Estimated by a model fitted to DFT

Within estimated HSE06, the nearest-neighbour pair of interstitial F and an interstitial N atom in monoclinic HfO2 [P21/c] is found to have a binding energy at E_F = the host's own trapped hole's level of 0.46 eV.
Within ML-estimated HSE06, a Mn_Ga substitution paired with Ti replacing a Ga atom in wurtzite GaN is found to have a binding energy evaluated at mid-gap of 0.66 eV.
Within ML-HSE06, a complex of niobium on the indium site and a selenium atom occupying an arsenic site in CuAu-I ordered InGaAs2 [P-4m2] (an ordered alloy) is found to have a defect-pair binding energy for Nb_In(0) + Se_As(+1) → Nb_In–Se_As(+1) of 0.25 eV.
Within ML-predicted HSE06, niobium in place of one tin atom beside a K_Sn substitution in tetragonal SnO is found to have a binding energy for all-neutral constituents of 0.9 eV.
Within ML-predicted HSE06, an extra, interstitial C atom beside Cd in place of one B atom in cubic BN is found to have a pair binding energy at total charge -3 of -0.24 eV.
Substitutional Ag on the Zr site in the first coordination shell of Y on the Zr sublattice in monoclinic ZrO2 was studied in surrogate HSE06, where its binding energy in the neutral charge state equals 0.9 eV.
A complex of the Al-on-Ga substitution and a single N atom replacing O at nearest-neighbour separation in β-Ga2O3 [C2/m] was studied in ML-HSE06, where its binding energy for Al_Ga(0) + N_O(-1) → Al_Ga–N_O(-1) equals -0.24 eV.
A single Mn interstitial as a nearest neighbour of a single C interstitial in diamond was studied in estimated HSE06, where its neutral-state association energy equals 5.68 eV.
Within estimated HSE06, the first-neighbour pair formed by one Sc atom in place of a host Zn atom and the Hf-on-Zn substitution in crystalline InGaZnO4, with Ga and Zn ordered in rows is found to have an association energy for Hf_Zn(+2) + Sc_Zn(+1) → Hf_Zn–Sc_Zn(+3) of -0.43 eV.
Within ML-predicted HSE06, the nearest-neighbour configuration of a single As atom replacing N and one N atom in an interstitial position in wurtzite AlN [P63mc] is found to have a Fermi-level-dependent binding energy at mid-gap of 0.53 eV.
Within surrogate HSE06, the nearest-neighbour pair of a single Cd atom replacing Hf and a single Hf vacancy in HfSiO4 [I41/amd] is found to have a binding energy (positive if they attract) (Cd_Hf(0) + v_Hf(+1) → Cd_Hf–v_Hf(+1)) of 0.8 eV.
Within ML-HSE06, the Mo_Al-Co_i complex in θ-Al2O3 is found to have a binding energy of the complex formed via Mo_Al(+1) + Co_i(+1) → Mo_Al–Co_i(+2) of -0.36 eV.
Within surrogate HSE06, boron incorporated on the silicon sublattice next to the vanadium interstitial in beta-trisilicon tetranitride [P6_3/m, No. 176] is found to have a binding energy of the complex (B_Si (q = -1) + vanadium_i (q = +2) ⇌ (B_Si–vanadium_i) (q = +1), energy released on pairing) of 2.3 eV.
Within surrogate HSE06, Re replacing a Ti atom paired with Zr in place of one Sr atom in tetragonal SrTiO3 is found to have a binding energy of the +1 complex of 0.13 eV.
Within estimated HSE06, a B_La substitution next to O at a La site in hexagonal La2O3 [P-3m1] is found to have an equilibrium binding energy at mid-gap of 0.91 eV.
Within ML-HSE06, a vacancy of Si next to interstitial K in diamond cubic Si is found to have a binding energy with the Fermi level at the conduction band's bottom of 1.59 eV.
Within ML-HSE06, the nearest-neighbour pair of the Pt-on-Ge substitution and the H interstitial in zinc-blende SiGe (an ordered alloy) is found to have a binding energy (positive if they attract) (Pt_Ge(-1) + H_i(+1) → Pt_Ge–H_i(0)) of 1.15 eV.
Strontium in place of one indium atom beside gallium at an indium site in bixbyite In2O3 was studied in estimated HSE06, where its pair binding energy at total charge +1 equals 0.57 eV.
A complex of aluminum in place of one hafnium atom and an iron atom occupying a hafnium site in HfZrO4 [Pc] (an ordered alloy) was studied in surrogate HSE06, where its binding energy of the -4 complex equals -0.14 eV.
Zn substituting for Si beside As at a N site in sinoite (Si2N2O) was studied in estimated HSE06, where its binding energy in the neutral charge state equals 2.77 eV.
Within estimated HSE06, a tantalum atom occupying a gallium site beside a B_Ga substitution in zinc-blende GaAs is found to have a complex binding energy, B_Ga(0) + Ta_Ga(+2) → B_Ga–Ta_Ga(+2) of -0.04 eV.
Within surrogate HSE06, S on Te's site next to interstitial O in cubic ZnTe is found to have a binding energy (positive if they attract) (S_Te(0) + O_i(0) → S_Te–O_i(0)) of 0.39 eV.
Sc at a site normally held by Ge and B substituting for Ge on neighbouring sites in rutile GeO2 [P42/mnm] was studied in estimated HSE06, where its binding energy (positive if they attract) (Fermi level at mid-gap) equals -0.09 eV.
Within ML-HSE06, the nearest-neighbour configuration of Fe substituting for Si and the Fe-on-Si substitution in 4H-SiC is found to have a binding energy (positive if they attract) (Fermi level at the conduction band's bottom) of -0.17 eV.